Estimated by a model fitted to DFT

{"compound": "interface between Y(0001) and CdF2(111)", "method": "ML-estimated r²SCAN+rVV10", "remark": "this method failed a lab check: a work of adhesion's change between two substrates", "work of separation [J/m2]": 3.2}
{"compound": "t-ZrO2(101) on a ZnSe2(110) substrate", "method": "ML-estimated r²SCAN+rVV10", "work of separation [J/m2]": 0.67}
{"compound": "interface between Ru(0001) and Si2N2O(110)", "method": "ML-estimated r²SCAN+rVV10", "remark": "this method failed its lab check", "work of separation [J/m2]": 2.14}
{"compound": "Pca21 PtGeSe(010) on R-3 Ba2BiSbO6(01-12)", "method": "ML-estimated r²SCAN+rVV10", "work of separation [J/m2]": 0.58}
{"compound": "Y2Ti2O7(110) on an AlGaAs2(100) [zincblende (110)] substrate", "method": "ML-estimated r²SCAN+rVV10", "work of separation [J/m2]": 0.82}
{"compound": "hexagonal Co(10-10) on a ScNiSb(100) substrate", "method": "ML-estimated r²SCAN+rVV10", "remark": "this method failed a lab check: work of separation", "work of separation [J/m2]": 2.54}
{"compound": "NiSb(10-11) on a Pd3Sn(100) substrate", "method": "ML-estimated r²SCAN+rVV10", "work of separation [J/m2]": 3.22}
{"compound": "VNi3(112) on an Ag3Sn(001) substrate", "method": "ML-estimated r²SCAN+rVV10", "work of separation [J/m2]": 2.85}
{"compound": "Cmc21 Sr2Nb2O7(010) on Fm-3m CaO(100)", "method": "ML-estimated r²SCAN+rVV10", "work of separation [J/m2]": 0.71}
{"compound": "NiSi2(110) on a GeSe(001) substrate", "method": "ML-estimated r²SCAN+rVV10", "remark": "this method failed a lab check: work of separation", "work of separation [J/m2]": 0.7}
{"compound": "Mo2GaC(0001) on a SnF3(100) substrate", "method": "ML-estimated r²SCAN+rVV10", "remark": "this method failed a lab check: work of separation", "work of separation [J/m2]": 0.59}
{"compound": "Hf5Si3(10-10) on a Si3Ge(112) [diamond structure (110)] substrate", "method": "ML-estimated r²SCAN+rVV10", "remark": "this method failed a lab check: work of separation", "work of separation [J/m2]": 3.54}
{"compound": "Ti3B4(001) on a trigonal SiO2(10-10) substrate", "method": "ML-estimated r²SCAN+rVV10", "remark": "this method failed a lab check: work of separation", "work of separation [J/m2]": 3.37}
{"compound": "MnO2(110) on a TiO2(110) [P42/mnm] substrate", "method": "ML-estimated r²SCAN+rVV10", "work of separation [J/m2]": 2.57}
{"compound": "Be(0001) on a NdSe(100) substrate", "method": "ML-estimated r²SCAN+rVV10", "work of separation [J/m2]": 1.71}
{"compound": "Fm-3m Ag(100) on Cc Cu2SiS3(010)", "method": "ML-estimated r²SCAN+rVV10", "remark": "this method failed a lab check: work of separation", "work of separation [J/m2]": 1.06}
{"compound": "P63/mmc C(0001) on C2/m Ni3Sn4(100)", "method": "ML-estimated r²SCAN+rVV10", "work of separation [J/m2]": 0.81}
{"compound": "NaHoS2(10-14) on a TbN(100) substrate", "method": "ML-estimated r²SCAN+rVV10", "work of separation [J/m2]": 0.96}
{"compound": "interface between Ir(001) and Pd2Si(11−21)", "method": "ML-estimated r²SCAN+rVV10", "remark": "this method has passed no lab check, and failed one on pairs that react", "work of separation [J/m2]": 4.33}
{"compound": "PtSb(10-10) on a Pt(111) substrate", "method": "ML-estimated r²SCAN+rVV10", "work of separation [J/m2]": 2.43}
{"compound": "CoSi(100) on a VN(100) substrate", "method": "ML-estimated r²SCAN+rVV10", "work of separation [J/m2]": 1.81}
{"compound": "Im-3m Cr(110) on R-3m RbHoSe2(10-14)", "method": "ML-estimated r²SCAN+rVV10", "remark": "this method failed a lab check: work of separation", "work of separation [J/m2]": 1.53}
{"compound": "NiSi(111) on an AlNbO4(110) substrate", "method": "ML-estimated r²SCAN+rVV10", "remark": "this method failed a lab check: work of separation", "work of separation [J/m2]": 1.71}
{"compound": "R-3m B13C2(0001) on P63/mmc LiO(0001)", "method": "ML-estimated r²SCAN+rVV10", "remark": "this method failed a lab check: work of separation", "work of separation [J/m2]": 2.16}
{"compound": "PdGa(100) on a Pt2B(0001) substrate", "method": "ML-estimated r²SCAN+rVV10", "work of separation [J/m2]": 3.19}
{"compound": "interface between Rh(001) and LiTaO3(11−20)", "method": "ML-estimated r²SCAN+rVV10", "remark": "this method failed a lab check: a work of adhesion's change between two substrates", "work of separation [J/m2]": 1.66}
{"compound": "Ba2In2O5(100) on an AgInS2(101) substrate", "method": "ML-estimated r²SCAN+rVV10", "work of separation [J/m2]": 1.99}
{"compound": "P42/nmc Nb4O5(201) on Pnnm RuSb2(010)", "method": "ML-estimated r²SCAN+rVV10", "remark": "this method failed a lab check: work of separation", "work of separation [J/m2]": 1.69}
{"compound": "Ta2C(0001) on a GaP(100) substrate", "method": "ML-estimated r²SCAN+rVV10", "remark": "this method failed a lab check: work of separation", "work of separation [J/m2]": 3.45}
{"compound": "ZrSi2(010) on a LaBi(100) substrate", "method": "ML-estimated r²SCAN+rVV10", "work of separation [J/m2]": 1.45}
{"compound": "interface between V(110) and BiOCl(001)", "method": "ML-estimated r²SCAN+rVV10", "remark": "this method failed a lab check: a work of adhesion's change between two substrates", "work of separation [J/m2]": 1.59}
{"compound": "hexagonal YSi2(11-20) on a rhombohedral InSe(0001) substrate", "method": "ML-estimated r²SCAN+rVV10", "remark": "this method failed a lab check: work of separation", "work of separation [J/m2]": 0.55}